Crystal, Space group, Method, Result
Au2CuIn, I-4m2, ML-r²SCAN, E_f -0.11 eV per atom
Sn3SiS8, Immm, ML-r²SCAN, electronic dielectric permittivity ε_el (r2SCAN meta-GGA) 7.07